Output of a DFT surrogate (not calculations):

Calculations on NbNi₃/InAlAs₂(001) with ML-DFT (r2SCAN) yield an interfacial energy of 0.9 J/m^2. Calculations on tetragonal Zn₂₇Cd₈MnTe₃₆ [P4̄m2] with ML-HSEsol yield a formation energy from the elements of -0.6 eV atom⁻¹. With ML-r2SCAN+rVV10, we obtain for Fm-3m CaF2(110) on Pnma SrCaGe(001) (remark: this method failed a lab check) a work of separation of 0.9 J/m^2. With ML-r2SCAN+rVV10, we obtain for paired Sr-on-Ge and Ge-on-Sr antisites in orthorhombic Sr₂MnGeSe₅ [Cmc2₁] (charge: 0) a formation energy of a pair of neighbouring anti-site defects of 2.1 eV. With ML-HSE06+SOC, we obtain for the InSb/Zn₀.₉₃₇₅Mg₀.₀₆₂₅Se₀.₁₈₇₅Te₀.₈₁₂₅ heterojunction, coherently strained to (001)-oriented InP (remark: this method failed a lab check) a barrier height for electrons going from InSb to Zn₀.₉₃₇₅Mg₀.₀₆₂₅Se₀.₁₈₇₅Te₀.₈₁₂₅ of 0.8 eV. Calculations on orthorhombic Cd₈BeTe₉ (010) [C222] with ML-r2SCAN+rVV10 yield a γ_surf of 0.4 J/m^2. With ML-DFT (r2SCAN), we obtain for tetragonal YMg₂ [I4₁/amd] an estimated electronic band gap of 0.0 eV. With ML-r2SCAN+rVV10, we obtain for tetragonal BaBi₂ (107) [I4/mmm] an electron work function of 3.3 eV.